Predictions of a model fitted to DFT for known or invented materials (not first-principles results):

When LaNiB3O7 (#67) is calculated with ML-r2SCAN+U shifted to the HSE06 gap, the theoretical maximum power conversion efficiency of a 0.5 μm thick solar cell from direct absorption is 0.0 %.
We ran ML-r2SCAN+U shifted to the HSE06 gap on Li4Mn3In8GaO16 (P-6m2) and found that its theoretical maximum power conversion efficiency of a 0.5 μm thick solar cell from direct absorption is 17.7 %.
When NH4LiPO3F (P21/c) is calculated with ML-r2SCAN+rVV10 shifted to the HSE06 gap, the theoretical maximum power conversion efficiency of a 0.5 μm thick solar cell from direct absorption is 0.0 %.
We ran ML-r2SCAN+U shifted to the HSE06 gap on TbCrSO6 (P-31c) and found that its theoretical maximum power conversion efficiency of a 0.5 μm thick solar cell from direct absorption is 0.0 %.